Estimates from a network trained on simulations for possibly hypothetical materials.

1. LaGdO$_{2}$ (space group R$\bar{3}$m): ML-HSE estimated electronic band gap 0.00 eV
2. bilayer ZnNbTe$_{4}$: ML-r2SCAN+rVV10 (remark: this method failed a lab check) ideal work of separation 0.370 J/m²
3. Ba7Ge6At3N6 (space group P-31m), (2-1-11) surface: an ML model of the study of adsorption in HSE06 (starting from r2SCAN's structures) O adsorption energy (HSE06) -0.47 eV
4. Li$_{3}$Lu$_{4}$HgSn$_{4}$Bi$_{4}$ (space group P$\bar{4}$m2): ML-r2SCAN+rVV10 incompressibility 55 GPa